Estimates, from a fitted model

Each compound, then its ML-estimated band-gap energy [eV]
La3AlCuS7 = 2.55
Rb2AgBiBr6 = 2.10
CsFeGeO4 = 3.19
tetragonal Rb2(N3)I (P4/mbm) = 4.64
AgGaSi0.85Ge0.15S4 = 3.31
Ca3Fe2Br2O5 = 2.03
monoclinic ZnAsS3 (C2/m) = 2.41
Al0.7In0.3N = 3.69